## tetragonal magnesium copper nitride (Mg2CuN2) (space group No. 139)
ML-r2SCAN results
interband ε2 at 1 eV: 4.80

## rhombohedral gadolinium gold oxide (GdAu3O6) (space group No. 148)
ML-r²SCAN+U and PBEsol+U results
total IR intensity: 4948 km/mol

## orthorhombic Ga2Fe3Si2Sn2Rh3 (space group No. 64)
ML-r²SCAN+rVV10 results
magnitude of the spin polarization at the Fermi level: 0.6 %

## rhombohedral ScNi2AsO6 (space group No. 146), 300 K
ML-r²SCAN+U results
frequency at which the normalised accumulated lattice thermal conductivity reaches 50%: 83.4 cm^-1

## trigonal ScTaAg2Sn2 intermetallic (space group No. 156)
ML-r2SCAN results
lowest plasmon frequency: 13.8 eV

## Cd4SiSe6 (space group Cc)
ML-r²SCAN with spin–orbit coupling results
SOC-induced conduction-band spin splitting: 0.0 meV

## Cu14BSb4S16 (space group Cmc21)
ML-r2SCAN results
Js: 0.018 T

## tetragonal ordered MgTe0.5S0.5 (space group No. 122)
ML-r²SCAN+rVV10 and r²SCAN results
max. longitudinal piezo voltage constant g: 85 mV m/N

## trigonal Au3Ag6ZnLa2Ca3 (space group No. 162)
ML-r2SCAN results
C12: 57 GPa

## Zr14Tl2Pd3C7 (space group P-43m)
ML-r2SCAN results
T_lum (film thickness 10 nm): 30.0 %

## trigonal Fe2Ni2Pt7W intermetallic (space group No. 164)
ML-r2SCAN results
Js: 0.406 T

## monoclinic calcium gadolinium nickel germanide (Ca4Gd2Ni9Ge6) (space group No. 12)
ML-r2SCAN results
resistivity–mean free path product along the worst axis: 47.0 ×10⁻¹⁶ Ω m²